Approximate values from a learned model for materials that may not exist (not simulated directly)

[ML-r2SCAN+rVV10] a-Si0.51B0.49 (mass density 2.137 g cm⁻³) (remark: a learned potential made the glass): Young's modulus = 133 GPa
[ML-r2SCAN+rVV10] a-S15Sb39Se46 (remark: a learned potential made the glass): Young's modulus = 19.0 GPa